Estimated by a model fitted to DFT

ML-r2SCAN+rVV10 predicts that the Cu (111)/CoSn (0001) interface has a work of separation of 3.27 J/m².
ML-r2SCAN+rVV10 predicts that the InSiTe3 (0001)/Ge4As2Te7 (0001) interface has a work of separation of 0.36 J/m².